ML-HSE06 predicts that YNbO4 (space group I41/amd) has a clamped-ion dielectric permittivity ε(∞) of 3.59.
ML-r2SCAN+rVV10 predicts that a (30-1) slab of Sc5W2As7 (space group C2/m) has an electron work function of 4.34 eV.
ML-r2SCAN predicts that a (31-1) slab of Ge2TiO6 (space group C2/c) has an E_vac − E_VBM of 8.09 eV.
ML-r2SCAN+rVV10 predicts that La3ScCd12In4As16 (space group R3m) has a predicted energy band gap of 0.29 eV.